Estimated by a model fitted to DFT

monoclinic HfO2 (P21/c), 1NN complex of a single H interstitial with the Na_i defect | ML-HSE06 (remark: shallow levels aren't counted) | transition level above valence band (+2/0) 3.74 eV